{"formula": "CuTe", "sg": "P63/mmc", "case": "(11-20) surface", "xc": "ML-r²SCAN", "workfunction [eV]": 5.02}
{"formula": "(11-20) CaZrAs2 surface", "sg": "R-3m", "xc": "ML-r²SCAN", "workfunction [eV]": 4.07}
{"formula": "Ca3AuGa3", "sg": "C2/m", "xc": "ML-r²SCAN", "bulk modulus [GPa]": 49.1}
{"formula": "europium/zinc oxide (10-10)", "xc": "ML-r²SCAN with HSE06 band edges", "remark": "this method failed a lab check", "Schottky barrier Φ_n [eV]": -0.19}
{"formula": "Ag2CdSnSe2S2", "sg": "Fmm2", "case": "substitutional iron on the tin site", "xc": "ML-r²SCAN+rVV10 with HSE06 band edges", "remark": "further charges may be stable", "(0/-) level relative to the valence band maximum [eV]": 0.38}
{"formula": "ordered In0.5Al0.5N", "sg": "P3m1", "case": "nitrogen vacancy diffusion, ion charge: -3, path: the easiest", "xc": "ML-r²SCAN on a learned potential's paths", "activation barrier for hopping [eV]": 2.05}
{"formula": "Cd2Ge2N3P", "sg": "C2", "case": "vacant phosphorus site, in the growth that favours it most", "xc": "ML-r²SCAN+rVV10 with HSE06 band edges", "remark": "further charges may be stable", "formation energy (E_F = E_g/2) [eV]": 2.03}
{"formula": "Ca2B5", "sg": "C2/c", "xc": "ML-r²SCAN", "ħω_p [eV]": 2.07}
{"formula": "BaZnAsF", "sg": "P4/nmm", "case": "zinc on the arsenic site, in the growth that favours it most", "xc": "ML-r²SCAN with HSE06 band edges", "remark": "further charges may be stable", "formation energy (E_F = E_g/2) [eV]": 1.48}
{"formula": "ScWAs2", "sg": "P6_3/mmc", "xc": "ML-r²SCAN", "ΔE_f [eV atom⁻¹]": -0.63}
{"formula": "Ca solute in Cu at 650 K", "xc": "ML-r²SCAN", "grain-boundary segregation free energy ΔG_seg [eV]": -1.36}
{"formula": "chromium monoboride/silicon(001), with segregated S", "xc": "ML-r²SCAN with HSE06 band edges", "remark": "this method failed a lab check", "Schottky barrier Φ_n [eV]": 0.49}